| Formula | Space group | System | Method | Remark | Result |
|---|---|---|---|---|---|
| a-Ge₀.₆₅La₀.₁₉Ti₀.₁₆O₁.₉₀₅ | - | - | ML-r2SCAN with HSE06's shift | a learned potential made the glass; this method failed a lab check | estimated optical band gap (Tauc) 4.65 eV |
| Ag1 O1 Te1 Y1 | R-3m | (10-14)-oriented surface, from the bulk band edges | ML-HSE06 hybrid DFT | - | E_vac − E_VBM 4.75 eV |
| TaP(001) on GeAsSe(001) | - | - | ML-r2SCAN+rVV10 | this method failed a lab check | interface separation energy 2.67 J/m^2 |
| B1 C5 Pt8 | R-3m | - | ML-r2SCAN meta-GGA | - | shear modulus of elasticity 69 GPa |
| Ag₂SiS₃(001)/Sr₃BiN(100) heterostructure | - | - | ML-r2SCAN+rVV10 with HSE06 band edges | - | VBM of Ag₂SiS₃ relative to Sr₃BiN -2.27 eV |
| amorphous SiO₂/HfO₂ gate stack with 50% Ba–50% Gd oxide dipole layer | - | - | ML-r2SCAN meta-GGA | a learned potential made the glass; this method failed a lab check; the HfO2 is largely crystalline | threshold-voltage change (ΔVTH) -0.970 V |
| interface of Hg₀.₁₈₇₅Zn₀.₇₅Cd₀.₀₆₂₅Te with Hg₀.₅₆₂₅Zn₀.₂₅Mg₀.₁₈₇₅S on InAs(001) | - | - | ML-HSE06 with spin–orbit coupling | this method failed a lab check | CBM of Hg₀.₅₆₂₅Zn₀.₂₅Mg₀.₁₈₇₅S relative to Hg₀.₁₈₇₅Zn₀.₇₅Cd₀.₀₆₂₅Te -1.13 eV |
| Cr6 Se15 Si2 Sn1 | P2₁ | (11-1)-oriented surface | ML-r2SCAN+rVV10 | - | E_vac − E_VBM 5.43 eV |